# Predictions of a model fitted to DFT for materials that may not exist (not first-principles results)

We ran ML-HSE06+SOC on Ge/Si0.96875Ge0.03125, strained to Si0.34375Ge0.65625 (001) (remark: this method failed a lab check) and found that its ΔEc (Si0.96875Ge0.03125 relative to Ge) is -0.70 eV.
We ran ML-HSE06+SOC on In0.625Al0.375As/Al0.25Ga0.75As on In0.25Ga0.75P(001) (remark: this method failed a lab check) and found that its ΔEc (Al0.25Ga0.75As relative to In0.625Al0.375As) is 0.39 eV.
When Zn0.0625Cd0.9375Se/In0.9375Ga0.0625As, strained to InP (001) is calculated with ML-HSE06+SOC (remark: this method failed a lab check), the ΔEc (In0.9375Ga0.0625As relative to Zn0.0625Cd0.9375Se) is -0.18 eV.
We ran ML-HSE06+SOC on InAs/GaAs0.6875Sb0.3125, strained to InAs (001) (remark: this method failed a lab check) and found that its ΔEc (GaAs0.6875Sb0.3125 relative to InAs) is 0.30 eV.
We ran ML-HSE06+SOC on In0.625Ga0.375As/In0.875Al0.125P, strained to GaAs (001) (remark: this method failed a lab check) and found that its ΔEc (In0.875Al0.125P relative to In0.625Ga0.375As) is 0.51 eV.
When ZnSe0.3125Te0.6875/In0.125Al0.0625Ga0.8125As0.5Sb0.5, strained to In0.75Ga0.25As0.0625P0.9375 (001) is calculated with ML-HSE06+SOC (remark: this method failed a lab check), the ΔEc (In0.125Al0.0625Ga0.8125As0.5Sb0.5 relative to ZnSe0.3125Te0.6875) is -0.46 eV.
We ran ML-HSE06+SOC on In0.6875Ga0.3125As/ZnSe0.125Te0.875 on GaSb(001) (remark: this method failed a lab check) and found that its ΔEc (ZnSe0.125Te0.875 relative to In0.6875Ga0.3125As) is 1.37 eV.
We ran ML-HSE06+SOC on Hg0.25Mg0.75Se0.75Te0.25/InAs0.4375P0.5625, strained to InAs (001) (remark: this method failed a lab check) and found that its ΔEc (InAs0.4375P0.5625 relative to Hg0.25Mg0.75Se0.75Te0.25) is -0.49 eV.